{"compound": "strontium lutetium oxide (SrLu2O4)", "space_group": "Pnma, #62", "system": "(010) surface plane", "method": "an ML model of the study of adsorption in HSE06 (starting from r²SCAN+rVV10's structures)", "CO adsorption energy (HSE06) [eV]": -0.64}